Estimates, from a fitted model

For each compound: ML-estimated dielectric constant; ML-estimated shear modulus G [gigapascals]; ML-estimated volume per atom [Å³/atom]
HoTiTaS6: 42.5 29 21
Tl3BrCl2: 39.2 9 30
Ca3O9P2Sr: 10.4 48 13.0
MgTa2TiO8: 27.5 90 11.2
CaMoPb2O6: 37.4 31 15.1
SrBaAl4O8: 11.6 50 13.9
Ba2Zn0.1Mg0.9WO6: 18.7 78 13.3
Ni0.475Mg0.025NbO3: 22.4 76 11.2
KAsSO6: 6.9 27 13.4
Ti4P2O5 (No. 108): 24.9 80 12.2
NiHfNb2O8: 22.6 78 11.3
Ba5GeS4Cl6: 9.8 16 29
YP9Pd3O27: 5.2 24 13.6
Ba2Ti2Bi9I3O18: 54 30 18.3
AgAsGeO5: 9.1 33 12.7
Na2B2O5: 5.6 20 11.6